Machine-learning estimates, not calculations

compound & space group & case & method & remark & result \\
\hline
α-quartz SiO$_{2}$ & P3$_{2}$21, #154 & Ca$_\text{Si}$–K$_\text{i}$ complex & estimated HSE & - & pairing energy for Fermi energy at mid-gap (> 0 is attractive) 2.68 eV \\
4H-SiC & P63mc & Cd on C's site next to vanadium (V, which isn't a vacancy) on Si's site & ML-HSE & - & pairing energy for Fermi energy at mid-gap (> 0 is attractive) 1.77 eV \\
CuAu-I ordered InGaAs2 & P-4m2 & Ca on In's site next to Zn on Ga's site, an ordered alloy & ML-estimated HSE & - & pairing energy for neutral defects (> 0 is attractive) -0.05 eV \\
monoclinic HfZrO$_{4}$ & Pc, #7 & As$_\text{O}$–Sb$_\text{Hf}$ complex, ordered alloy structure & ML-predicted HSE & shallow levels aren't counted & (+4/+6) defect level above the top of the valence band 1.52 eV \\
polar orthorhombic HfO$_{2}$ & - & nitrogen interstitial migration, -3 charge state & ML-r²SCAN & - & migration barrier 1.3 eV \\
tetragonal ZrO$_{2}$ & - & migration of the S$_\text{O}$–V$_\text{O}$ pair, neutral & ML-estimated r²SCAN & - & migration barrier 2.35 eV \\
alpha-Al$_{2}$O$_{3}$ & - & Ga$_\text{O}$–K$_\text{Al}$ complex & estimated HSE & - & pairing energy for (Ga$_\text{O}$–K$_\text{Al}$)′′′ formed from Ga$_\text{O}$′ + K$_\text{Al}$′′ (> 0 is attractive) -0.22 eV \\
BN & F-43m & Ru migration by the interstitial mechanism, zinc-blende, charge +2 & surrogate r²SCAN & - & migration barrier 3.2 eV \\
cubic In$_{2}$O$_{3}$ & - & B$_\text{In}$–Ge$_\text{In}$ complex & estimated HSE & - & pairing energy for (B$_\text{In}$–Ge$_\text{In}$)$^{•}$ formed from B$_\text{In}^{×}$ + Ge$_\text{In}^{•}$ (> 0 is attractive) 0.17 eV \\
diamond cubic Si & Fd$\bar{3}$m, #227 & F$_\text{i}$–Ni$_\text{i}$ complex & ML-predicted HSE & - & pairing energy for (F$_\text{i}$–Ni$_\text{i}$)$^{•}$ formed from F$_\text{i}^{•}$ + Ni$_\text{i}^{×}$ (> 0 is attractive) 0.21 eV \\
cuprite (Cu$_{2}$O) & - & C$_\text{O}$–C$_\text{O}$ complex & surrogate HSE & shallow levels aren't counted & (0/+1) defect level above the top of the valence band 0.19 eV \\